Surrogate-model predictions

| crystal | space group | system | method | remark | result |
|---|---|---|---|---|---|
| zircon, ZrSiO4 | - | complex of magnesium in place of one zirconium atom and the silicon vacancy | ML-HSE06 | shallow levels aren't counted | 0/-1 charge-state transition energy above the VBM 1.47 eV |
| anatase (TiO2) | - | single As atom replacing O immediately neighbouring F at a site normally held by O | surrogate HSE06 | shallow levels aren't counted | +4/+3 charge-state transition energy above the VBM 2.29 eV |
| SiC | P63mc | -1 state of vacancy-assisted F on Si sites (with V_Si), 4H | ML-predicted r2SCAN | - | migration energy 5.95 eV |
| Si (silicon) | - | interstitial vanadium atom complexed with an interstitial vanadium atom | estimated hybrid DFT (HSE06) | shallow levels aren't counted | transition level above valence band (+1/0) 0.73 eV |